Machine-learning estimates, not calculations

Pm-3m TbHg(110) on P-6m2 WC(11-20) was studied in estimated r2SCAN+rVV10, where its work of separation equals 3.39 J/m².